Machine-learning estimates, not calculations

crystal  method  remark  result
cubic HfRu(100) on a tetragonal Mo2N(001) substrate  surrogate r2SCAN+rVV10  -  work of separation (WoS) 4.27 J m⁻²
fcc Cu(110) on a cubic LaRh2(110) substrate  surrogate r2SCAN+rVV10  -  work of separation (WoS) 3.18 J m⁻²
Mg(0001) on rutile-structured TiO2(100)  surrogate r2SCAN+rVV10  this method failed a lab check: a work of adhesion's change between two substrates  interfacial cleavage energy 1.27 J m⁻²
hexagonal Ta2GaC(0001) on a hexagonal GaN(10-10) substrate  surrogate r2SCAN+rVV10  this method failed a lab check: work of separation  work of separation (WoS) 3.91 J m⁻²
I4/mcm Ta2Si(101) on I41md TaAs(001)  surrogate r2SCAN+rVV10  -  work of separation (WoS) 4.8 J m⁻²
Sr(001) on Ti-ended Ti3SiC2(0001)  surrogate r2SCAN+rVV10  this method has passed no lab check, and failed one on pairs that react  interfacial cleavage energy 1.58 J m⁻²
cubic TiRu(111) on a hexagonal NbN(10-11) substrate  surrogate r2SCAN+rVV10  -  work of separation (WoS) 4.39 J m⁻²
orthorhombic CaAg(010) on a CsCl-type ErMg(100) substrate  surrogate r2SCAN+rVV10  -  work of separation (WoS) 1.38 J m⁻²